Approximate values from a learned model for materials that may not exist (not calculations):

We ran ML-r2SCAN meta-GGA on amorphous Sn58Zn26Si16 oxide (remark: a learned potential made the glass) and found that its low-frequency dielectric constant is 12.7.

We ran ML-r2SCAN meta-GGA on amorphous As42Mg31In27 oxide (remark: a learned potential made the glass) and found that its low-frequency dielectric constant is 11.1.

When a-W0.78Si0.22O2.78 is calculated with ML-r2SCAN meta-GGA (remark: a learned potential made the glass), the low-frequency dielectric constant is 9.2.

We ran ML-r2SCAN meta-GGA on a-Mg0.52Ti0.4La0.08O1.44 (remark: a learned potential made the glass) and found that its low-frequency dielectric constant is 18.6.

When amorphous silicon phosphorus yttrium oxynitride (P/(Si+P+Y) = 0.34, Y/(Si+P+Y) = 0.03, N/(N+O) = 0.38) is calculated with ML-r2SCAN meta-GGA (remark: a learned potential made the glass), the low-frequency dielectric constant is 5.93.

When a-Zr0.52Ti0.33Ta0.15O2.08 is calculated with ML-r2SCAN meta-GGA (remark: a learned potential made the glass), the low-frequency dielectric constant is 24.6.

When a-Y0.95Si0.05O1.52 is calculated with ML-r2SCAN meta-GGA (remark: a learned potential made the glass), the low-frequency dielectric constant is 17.8.

We ran ML-r2SCAN meta-GGA on a-In0.81Si0.19O1.59 (remark: a learned potential made the glass) and found that its low-frequency dielectric constant is 13.9.

When a-Ti0.5Zr0.44Ba0.06O1.94 is calculated with ML-r2SCAN meta-GGA (remark: a learned potential made the glass), the low-frequency dielectric constant is 25.2.

When amorphous hafnium aluminum oxynitride (Al/(Hf+Al) = 0.31, N/(N+O) = 0.5) is calculated with ML-r2SCAN meta-GGA (remark: a learned potential made the glass), the low-frequency dielectric constant is 20.3.

We ran ML-r2SCAN meta-GGA on a-Si0.46Al0.33Ba0.21O1.62 (remark: a learned potential made the glass) and found that its low-frequency dielectric constant is 7.5.

When a-Si0.38Na0.28K0.19Ge0.15O1.29 is calculated with ML-r2SCAN meta-GGA (remark: a learned potential made the glass), the low-frequency dielectric constant is 6.39.

We ran ML-r2SCAN meta-GGA on amorphous silicon-nitrogen-hydrogen (57 at.% Si, 18 at.% N and 25 at.% H, density 1.908 g/cm³) (remark: a learned potential made the glass) and found that its low-frequency dielectric constant is 9.3.

When amorphous Hf75Sc17Cu8 oxynitride with 31% N is calculated with ML-r2SCAN meta-GGA (remark: a learned potential made the glass), the low-frequency dielectric constant is 22.7.

When amorphous S72Al15P13 oxide is calculated with ML-r2SCAN meta-GGA (remark: a learned potential made the glass), the low-frequency dielectric constant is 5.12.

We ran ML-r2SCAN meta-GGA on amorphous Si57B33Zn10 oxide (remark: a learned potential made the glass) and found that its low-frequency dielectric constant is 4.23.

When a-Si0.47Pb0.31Ti0.22O1.69 is calculated with ML-r2SCAN meta-GGA (remark: a learned potential made the glass), the low-frequency dielectric constant is 12.1.

When amorphous Ba47Zr30Co15Si8 oxide is calculated with ML-r2SCAN meta-GGA (remark: a learned potential made the glass), the low-frequency dielectric constant is 15.3.

When amorphous hafnium aluminum silicon zirconium oxynitride (Al/(Hf+Al+Si+Zr) = 0.11, Si/(Hf+Al+Si+Zr) = 0.04, Zr/(Hf+Al+Si+Zr) = 0.03, N/(N+O) = 0.59) is calculated with ML-r2SCAN meta-GGA (remark: a learned potential made the glass), the low-frequency dielectric constant is 23.5.

We ran ML-r2SCAN meta-GGA on a-Ge0.27As0.3Se0.43 (remark: a learned potential made the glass) and found that its low-frequency dielectric constant is 12.4.

We ran ML-r2SCAN meta-GGA on amorphous N96Hf4 oxide (remark: a learned potential made the glass) and found that its low-frequency dielectric constant is 7.49.

We ran ML-r2SCAN meta-GGA on amorphous Ti62Nb30Bi8 oxide (remark: a learned potential made the glass) and found that its low-frequency dielectric constant is 30.1.

When amorphous Zr87Ga13 oxide is calculated with ML-r2SCAN meta-GGA (remark: a learned potential made the glass), the low-frequency dielectric constant is 22.5.

When melt-quenched amorphous Ta-La-Hf-O (cation ratio Ta:La:Hf = 44:34:22) is calculated with ML-r2SCAN meta-GGA (remark: a learned potential made the glass), the low-frequency dielectric constant is 20.6.